Rough figures, taken from calculations and perturbed at random

[approximate r2SCAN] tin dioxide (SnO2) [P42/mnm], migration of the C_O–Va_O pair, rutile, q=0, unpaired electrons: 2 (remark: At the lowest form or the saddle a carrier is only weakly bound, and spreads over much of the supercell): [0 0 1] migration barrier = 1.64 eV
[approximate HSE06] zinc-blende SiGe, germanium–silicon divacancy (Va_Ge–Va_Si), an ordered alloy (remark: v_Ge–v_Si(0) can rearrange into a lower defect; v_Ge–v_Si can rearrange into a lower defect): (+/0) level relative to the valence band maximum = -0.15 eV